According to ML-r²SCAN+D3, amorphous Te32Si68 (remark: a learned potential made the glass) has a formation energy per atom of -0.04 eV per atom. At the ML-r2SCAN level, Cu3Pd on amorphous HfO2 (remark: a learned potential made the glass) shows a work of adhesion Wad for rigid separation of 1.24 J m⁻². According to ML-r2SCAN, InGaP₂(001) contacted by ScSi has an interfacial energy of -0.43 J m⁻². At the ML-r²SCAN+rVV10 level, the (101) surface of RbLaGe2Te4Pd6 (Pm) shows an E_vac − EF of 3.91 eV. At the ML-r2SCAN level, amorphous SiO₂/HfO₂ with a mixed-oxide dipole layer (75% Ag, 25% Lu) (remark: a learned potential made the glass; this method failed a lab check; the HfO2 is largely crystalline) shows a ΔVT of -0.870 V. At the ML-r²SCAN+rVV10 with HSE06 band edges level, R-3 MgPdF6(0001) on I-42d CuBSe2(110), fit 2 shows a VBO (MgPdF₆ relative to CuBSe₂) of -3.14 eV. According to ML-r2SCAN, amorphous 26.6Al₂O₃–44.3HfO₂–29.1SiO₂ (mol%) (remark: a learned potential made the glass) has a total dielectric constant (electronic + ionic) of 10.4. According to ML-HSE06, interstitial Be (Beᵢ) in ZnBeLi₂As₂ (I-42d) (remark: further charges may be stable) has a charge-state transition level (0/-) referenced to the VBM of 1.53 eV.